ML-r2SCAN gives tetragonal Ba2Zn3Al4Sn (P-4m2, no. 115) a shear modulus of 33.4 GPa. ML-r2SCAN gives Mg3(AsO4)2 (P21/c) a hole mass of 7.8 m_e.